Estimates, from a fitted model

Columns: ML-estimated bulk modulus B [gigapascals]; ML-estimated thermal conductivity [W/(m K)]; ML-estimated characteristic Debye temperature [K]; ML-estimated formation enthalpy [eV/atom]
KLaMgWO6: 125 2.62 430 -2.9
Al6O: 88 13.1 520 -0.58
rhombohedral LuAl2O4 [No. 166]: 198 8.6 590 -3.6
Zr3Al3O: 147 7.0 440 -1.2
Yb0.198Cr1.782Se3: 67 1.93 270 -0.8
orthorhombic C10H10Os [No. 62]: 10.9 3.62 280 0.06
ErGa5MoAu2: 116 15.7 260 -0.40
La0.3FeBi0.7O3: 131 2.52 370 -1.9
Sr2TbRe2H21: 31.5 1.82 320 -0.27
MgV2: 106 17.1 390 0.08
CaSiPd: 81 22.4 280 -0.79
NiSn3O6: 132 4.01 400 -1.7
Sc0.64Zr0.36F3.4: 70 4.62 460 -4.1
DyTi2IO9: 132 1.76 450 -2.5
DySe: 84 20.8 220 -2.1
Ho2Si4P6C: 75 3.66 410 -0.64
Eu2NbBiO7: 132 2.15 360 -2.9
cuspidine-type Sr4Si2O7F2: 89 1.78 440 -3.6
ZrMoCr: 182 35.7 360 -0.03
KOs2S6: 49.3 6.3 230 -0.57
V0.873Ni0.097Sb2 [I4/mcm]: 90 1.99 260 -0.17
CaReCd2O6: 137 2.29 380 -1.9
Eu2Si2O7: 129 4.99 430 -3.4
Na2SiNiO4: 82 3.37 510 -2.3